Crystal  Symmetry  Case  Method  Remark  Result
Sn(100) on CoSi(110) (FeSi structure)  -  -  ML-r2SCAN+rVV10  this method failed a lab check  separation work 1.55 J/m2
RbDy$_{3}$Ge$_{4}$H$_{3}$Au$_{4}$  No. 2  -  ML-r2SCAN, quasi-harmonic to first order  -  mean linear thermal expansion coefficient at 300 K from r2SCAN 16.0 ppm/°C
TiCoSc$_{2}$  No. 139  (111) facet  ML-r2SCAN meta-GGA  -  work function 3.22 eV
Cd$_{2}$SeTe(110) covered by PtSn$_{2}$  -  -  ML-r2SCAN meta-GGA  -  specific interface energy γ$_{i}$ 0.65 J/m2
LaCeO2Cl2  P4mm  -  ML-r2SCAN+rVV10  -  enthalpy of formation -3.51 eV/atom
PtMo$_{2}$O$_{6}$  No. 136  (101) facet  ML-r2SCAN meta-GGA  -  work function 5.33 eV
amorphous Ta$_{2}$O$_{5}$-Na$_{2}$O-TiO$_{2}$ (molar ratio 37.8:30.3:31.9)  -  -  ML-r2SCAN+rVV10  a learned potential made the glass  density 5.78 g/cc
1L GaSe on a NbS$_{2}$ electrode  -  -  ML-r2SCAN+rVV10  -  unrelaxed W$_{sep}$ 0.27 J/m2
KCrMoO6  P1  -  ML-r2SCAN meta-GGA  -  conduction-band effective mass 14.2 m0
Cu$_{3}$PdZn$_{2}$  No. 15  -  ML-r2SCAN meta-GGA  -  ħω_p 7.17 eV
amorphous Y$_{2}$O$_{3}$-HfO$_{2}$-TiO$_{2}$ (molar ratio 69.5:18.6:11.9)  -  -  ML-r2SCAN+rVV10  a learned potential made the glass  formation energy per atom (E$_{form}$) -3.77 eV/atom
Ga$_{4}$Co$_{2}$In$_{5}$  No. 10  (10$\bar{2}$) facet  ML-r2SCAN meta-GGA  -  surface formation energy 0.66 J/m2
Ca$_{3}$PdAg$_{2}$  No. 123  -  ML-r2SCAN meta-GGA  -  G 19.5 GPa
Ca$_{4}$Mg$_{4}$Ru$_{3}$H$_{22}$  No. 215  temperature: 300  ML-r2SCAN meta-GGA  -  isotope-pure κ$_{ph}$ at T = 300 K, averaged over directions (BTE, r2SCAN) 5.0 W m⁻¹ K⁻¹
Hf  No. 194  isolated Al impurity  ML-r2SCAN meta-GGA  -  heat of solution with respect to the pure elemental solute -0.63 eV
DyBe3GaCu13Si2  I4mm  -  ML-r2SCAN meta-GGA  4f levels left out  estimated band gap 0.00 eV